Surrogate-model predictions

Compound  Functional  Remark  Work of separation [J m⁻²]
Cs2ZrCl6(100) (Fm-3m) covered by KBr(100) (Fm-3m)  ML-predicted r2SCAN+rVV10  -  0.16
Zr2N2S(0001) (P63/mmc) covered by GaN(0001)A (P63mc)  ML-predicted r2SCAN+rVV10  -  3.02
F-43m InP(110) on P4/nmm CaHI(001)  ML-predicted r2SCAN+rVV10  -  0.23
Cs2TeCl6(110) (Fm-3m) covered by CuGaS2(110) (I-42d)  ML-predicted r2SCAN+rVV10  -  0.33
Ag(111) on CaF2(110) (fluorite structure)  ML-predicted r2SCAN+rVV10  this method failed a lab check: a work of adhesion's change between two substrates  0.48
Bi2Te2Se(0001) (R-3m) covered by Pd(100) (Fm-3m)  ML-predicted r2SCAN+rVV10  this method failed a lab check: work of separation  1.58
Co2MnAl(111) (Fm-3m) covered by ScNi2(100) (Fd-3m)  ML-predicted r2SCAN+rVV10  -  4.32
P63/mmc Mo2GaC(0001) on P4/mbm RbAlF4(100)  ML-predicted r2SCAN+rVV10  this method failed a lab check: work of separation  0.69